Learned estimates of DFT results for known or invented materials (not simulated directly).

Calculations on CsTlHg2Se4 [I222] with an ML model of an optimally tuned hybrid with spin-orbit coupling yield an estimated band-gap energy of 2.39 eV.
With ML-G0W0 with spin-orbit coupling, we obtain for PTlO4 [I41/amd] an estimated band-gap energy of 3.31 eV.
With ML-HSE, we obtain for Lu3Np2Ta5O19 [P42/nmc] an estimated band-gap energy of 1.06 eV.
Calculations on Ra4OS3 [Pmm2, #25] with ML-HSE yield an estimated band-gap energy of 3.03 eV.
Calculations on PuTl4P2Pb2S10 [P-1, #2] with ML-GW (G0W0 from r2SCAN) yield an estimated band-gap energy of 1.77 eV.
Calculations on MgBeB14 [Imma] with ML-HSE yield an estimated band-gap energy of 1.76 eV.
Calculations on ScIn3Se6 [P4/ncc, #130] with ML-HSE yield an estimated band-gap energy of 1.60 eV.
Calculations on CaMnAl2O6 [Cc, #9] with ML-HSE yield an estimated band-gap energy of 3.90 eV.
With ML-HSE, we obtain for C17H13Cl2BiO4 [P-1, #2] an estimated band-gap energy of 3.74 eV.
With ML-HSE, we obtain for Ba8Hf3Ta4O24 [P-42_1m, #113] an estimated band-gap energy of 4.36 eV.
Calculations on BaAu5Al [I-4m2] with ML-HSE yield an estimated band-gap energy of 0.00 eV.
With ML-HSE, we obtain for Hg2AlSbTe2 [Cc, #9] an estimated band-gap energy of 0.68 eV.